# Values estimated by a neural network for possibly hypothetical materials (not first-principles results)

interface between Y$_5$Sn$_3$ and InGaP$_2$ (110)
functional: ML-r²SCAN with HSE06 band edges
remark: this method failed a lab check
n-type Schottky barrier: 0.7 eV

interface between Hf$_5$Si$_3$ and 3C-SiC (001)
functional: ML-r²SCAN with HSE06 band edges
remark: this method failed a lab check
n-type Schottky barrier: 0.4 eV

interface between PdSn$_3$ and O-terminated diamond (001)
functional: ML-r²SCAN with HSE06 band edges
remark: this method failed a lab check
n-type Schottky barrier: 3.4 eV

interface between Ta and AlGaN$_2$ (000$\bar{1}$)
functional: ML-r²SCAN with HSE06 band edges
remark: this method failed a lab check
n-type Schottky barrier: 1.5 eV